Estimates, from a fitted model

# ML-estimated Debye temperature [K]
LiCeAl2 332
SiTePbSe 147
LaAgGa3 295
Nb₀.₇₉₁₂Ta₀.₀₆₈₈CoSb (No. 216) 359
Nb0.95Ce0.05 254
Si₀.₃P₀.₇ 504